Machine-learning estimates, not calculations

At the ML-estimated DFT-HSE06 level, a Sc-on-In substitution complexed with a N-on-O substitution (Sc_In–N_O) in bixbyite In2O3 (remark: shallow levels aren't counted) shows a (+3/+2) level's depth below the conduction band minimum of 1.33 eV.
According to ML-predicted DFT-HSE06, Ag on Si's site next to interstitial F in α-quartz SiO2 (space group P3221) has an association energy (Ag_Si (q = 0) + F_i (q = +1) ⇌ (Ag_Si-F_i) (q = +1), positive means attraction) of 1.55 eV.
At the ML-DFT-HSE06 level, a S-on-N substitution complexed with a Na-on-B substitution (S_N–Na_B) in h-BN (space group P63/mmc, No. 194) shows an association energy (neutral defects, positive means attraction) of 5.52 eV.
According to ML-predicted DFT-r2SCAN, Te_i migration in cubic GaAs (space group F-43m, No. 216) (zinc-blende, q=0) has a migration barrier of 0.96 eV.